ML estimates for real and hypothetical materials:

With ML-r2SCAN+rVV10, we obtain for Al(001) on top of rhombohedral trifluoride-type AlF3(01−12) (remark: this method failed a lab check) an interfacial work of separation of 0.37 J m⁻². With ML-r2SCAN+rVV10 with HSE06 band edges, we obtain for Ru(10-10)/1L-arsenene (remark: this method failed a lab check) a Schottky barrier Φn of 0.96 eV. Calculations on Ba12Ga3AlSe2O24 (space group Cmmm, no. 65) with ML-r2SCAN+rVV10 yield a B0 of 99 GPa. Calculations on YPd3 on 4H-SiC(000-1) with ML-DFT-r2SCAN yield an interfacial energy γ of 1.23 J m⁻². Calculations on δ-Ni2Si(001) on a cubic Tl2PtCl6(111) substrate with ML-r2SCAN+rVV10 (remark: this method failed a lab check) yield an interfacial work of separation of 1.05 J m⁻². Calculations on the (001) surface of Li5OB4 (space group P42/mmc) with ML-DFT-r2SCAN yield an electron work function of 2.53 eV. With ML-r2SCAN+rVV10, we obtain for amorphous silicon aluminum phosphorus oxide (Al/(Si+Al+P) = 0.37, P/(Si+Al+P) = 0.06) (remark: a learned potential made the glass) a tensile modulus of 78 GPa. With ML-DFT-r2SCAN, we obtain for Ca3Mg2Al11Au18 (space group I4/mmm) an electron-phonon resistivity at 300 K of 22.3 uOhm cm. With ML-r2SCAN+rVV10, we obtain for amorphous Ge32Sb3Se65 (remark: a learned potential made the glass) an energy of formation of -0.19 eV/atom. Calculations on BiTa3S6 (space group P6322, no. 182) with ML-HSE06+D3 yield a predicted energy gap of 0.00 eV. With ML-DFT-HSE06, we obtain for a tin disulfide(10-1) slab (space group P21/c, no. 14) (from the bulk band edges) a VBM depth below vacuum of 7.19 eV. With ML-DFT-HSE06, we obtain for a C2H5KN3O3PSe2(1-10) slab (space group P-1, no. 2) (from the bulk band edges) a VBM depth below vacuum of 5.99 eV. Calculations on Fe(110)/1L-ZrS3 with ML-r2SCAN+rVV10 yield an unrelaxed work of separation W_sep of 3.64 J m⁻². With ML-DFT-r2SCAN, we obtain for Ba6ZnGa5 (space group Immm, no. 71) a plasma energy ħω_p of 3.58 eV. With ML-DFT-HSE06, we obtain for C7H15F6N2O2As (space group P21, no. 4) a predicted energy gap of 6.35 eV. With ML-DFT-r2SCAN, we obtain for the point defect Vac_O^× in UZnSiW3O14 (space group P-62m, no. 189) (O-rich) a formation energy E_f of 4.56 eV. Calculations on MnZrVSe2S2 (space group Cm, no. 8) with ML-DFT-r2SCAN yield a mh of 2.39 m_0. With ML-r2SCAN+rVV10 with HSE06 band edges, we obtain for I4/mcm CuAl2(101) on R-3m NaHF2(01-12) (remark: this method failed a lab check) a Schottky barrier Φn of 2.53 eV. With an ML model of a dielectric-dependent hybrid with spin–orbit coupling, we obtain for LaAl0.25Sc0.75O3/YInO3 on LaAl0.5In0.5O3(001) (remark: this method failed a lab check) an Ec(YInO3) - Ec(LaAl0.25Sc0.75O3) of -1.35 eV. With ML-r2SCAN with HSE06 band edges, we obtain for the interface between ZrAl3 and GaAs(100) (remark: this method failed a lab check) a Schottky barrier Φn of 0.47 eV. Calculations on diffusion of interstitial arsenic in Tb4As3Se (space group I4/mmm, no. 139) (path: the easiest) with ML-r2SCAN+rVV10 on a learned potential's paths yield an activation barrier for hopping of 0.60 eV. With ML-DFT-r2SCAN, we obtain for La5PtGe2 (space group Pm-3m, no. 221) a B0 of 57 GPa. Calculations on Ag(001) on top of scheelite-type LiYF4(112) with ML-r2SCAN+rVV10 (remark: this method failed a lab check) yield an interfacial work of separation of 0.41 J m⁻². With ML-DFT-r2SCAN, we obtain for a single V ↔ C site swap in VCrAlC (space group P63mc, no. 186) (charge: 0) a formation energy of a pair of neighbouring anti-site defects of 4.97 eV.